Approximate values from a learned model for real and hypothetical materials (not calculations)

KCd2AlO4 (101) (I-42m, no. 121), from the bulk band edges by ML-HSE06 hybrid DFT => ionization potential 5.51 eV
ZnGeSbP (010) (Cc, no. 9), from the bulk band edges by ML-r2SCAN+rVV10 => ionization potential 4.84 eV
Ag2TiSnS4 (100) (Pmn2_1, no. 31), from the bulk band edges by ML-r2SCAN+rVV10 => ionization potential 5.85 eV
Al2Mo4O15 (010) (P2_1/c, no. 14), from the bulk band edges by ML-HSE06 hybrid DFT => ionization potential 10.49 eV
Ba3BiO5 (001) (C2, no. 5), from the bulk band edges by ML-HSE06 hybrid DFT => ionization potential 2.73 eV
Ba4ThO6 (11-20) (R-3c, no. 167), from the bulk band edges by ML-r2SCAN meta-GGA => ionization potential 3.59 eV
Al4SnSb2Te (110) (I-42m, no. 121), from the bulk band edges by ML-HSE06 hybrid DFT => ionization potential 5.14 eV
SrNa2O2 (001) (I4_1/amd, no. 141), from the bulk band edges by ML-HSE06 hybrid DFT => ionization potential 3.99 eV
Sc2CoYO6 (11-20) (R-3, no. 148), from the bulk band edges by ML-HSE06 hybrid DFT => ionization potential 7.27 eV
ZnP2O6 (20-1) (C2/c, no. 15), from the bulk band edges by ML-HSE06 hybrid DFT => ionization potential 10.78 eV
La5Al3Ti3O18 (111) (P-1, no. 2), from the bulk band edges by ML-HSE06 hybrid DFT => ionization potential 6.78 eV
Y7ScO12 (20-1) (C2/c, no. 15), from the bulk band edges by ML-HSE06 hybrid DFT => ionization potential 7.02 eV
Ca2SnO2Se2 (001) (C2/m, no. 12), from the bulk band edges by ML-HSE06 hybrid DFT => ionization potential 5.16 eV
KSbS2 (R-3), (4-1-32) surface, from the bulk band edges by ML-r2SCAN meta-GGA => ionization potential 4.81 eV
LaTlTe3 (010) (Cc, no. 9), from the bulk band edges by ML-r2SCAN+rVV10 => ionization potential 4.96 eV
SrCaMgSbP (130) (Cmc2_1, no. 36), from the bulk band edges by ML-HSE06 hybrid DFT => ionization potential 3.54 eV
CaGd2TiO6 (010) (P2_1/c, no. 14), from the bulk band edges by ML-HSE06 hybrid DFT => ionization potential 6.94 eV
Ba3TiS5 (I4/mcm), (001) surface, from the bulk band edges by ML-HSE06 hybrid DFT => ionization potential 4.58 eV
ordered Sr1.5Ca0.5Si (110) (Ibam, no. 72), from the bulk band edges by ML-r2SCAN meta-GGA => ionization potential 2.41 eV
AgCuCdSiS4 (I-4), (102) surface, from the bulk band edges by ML-r2SCAN meta-GGA => ionization potential 5.57 eV
SrPaUS6 (10-10) (P-31c, no. 163), from the bulk band edges by ML-HSE06 hybrid DFT => ionization potential 6.29 eV
BaP7 (110) (P2_1/c, no. 14), from the bulk band edges by ML-r2SCAN meta-GGA => ionization potential 4.40 eV
Ba3SnO (Pm-3m), (210) surface, from the bulk band edges by ML-r2SCAN meta-GGA => ionization potential 2.26 eV
Hf2Pt2InSb (001) (I-42d, no. 122), from the bulk band edges by ML-r2SCAN meta-GGA => ionization potential 4.61 eV